(21-30)-oriented Mo5Ge3Si surface in P63/mcm, #193
functional: ML-r2SCAN
E_surf: 1.85 J/m^2

Zn3BeSe4 in P-43m, #215, Pr-for-Zn substitution
functional: an ML model of the study of a defect (r2SCAN, against HSE06's band edges, with one trapped carrier's self-interaction removed)
remark: further charges may be stable
energy of formation of the defect with the Fermi energy at the gap centre, in the growth limit that favours it: 2.01 eV

Y3S4B4C3 in I4/mmm, #139
functional: ML-r2SCAN
bulk resistivity at room temperature: 43.3 μΩ cm

Fe5AlGa2 in Pbam, (041) surface
functional: ML-r2SCAN
work function: 4.67 eV

melt-quenched amorphous Ga0.11Ge0.2Te0.32S0.37
functional: an ML model of a learned potential
ρ_mass: 4.20 g/cm^3

Pd(001) coating on CaTiO3(001)
functional: ML-r2SCAN+rVV10 with HSE06 band edges
n-type barrier height: 0.73 eV

Y3LaP4 in Cmmm, #65
functional: ML-r2SCAN
B0: 86 GPa

Hf in Co at 800 K
functional: ML-r2SCAN
grain boundary segregation free energy: -0.75 eV

TiN(110)–ML α-In2Se3 (octahedral In down) interface
functional: ML-r2SCAN+rVV10 with HSE06 band edges
remark: this method failed a lab check
n-type barrier height: -0.15 eV

(3 1 0)-oriented Pt3Sb2 surface in Ibam, #72
functional: ML-r2SCAN
E_ads(F) from r2SCAN: -0.01 eV

Ta6Ru7 in P-1, #2
functional: ML-r2SCAN
predicted band gap: 0.00 eV

Sr6NpGe3O12 in P-1, #2
functional: ML-r2SCAN
predicted band gap: 1.62 eV